Predictions of a model fitted to DFT (not calculations).

H15C4IBr2Cl8 [Cm, no. 8]
functional: ML-r2SCAN+rVV10
ΔE_f: -0.33 eV/atom

Zn2Sn2NP3 [C2], N vacancy
functional: ML-r2SCAN with HSE06 band edges
remark: further charges may be stable
donor level (1+/0) above E_v: 0.98 eV

TiN(001) on Pt2Si(112) (ThH2 structure)
functional: ML-r2SCAN+rVV10
remark: this method failed a lab check
ideal work of separation: 1.92 J/m^2

(101) Co2Te4O11 surface [P2_1, no. 4]
functional: ML-r2SCAN meta-GGA
ionisation energy: 6.05 eV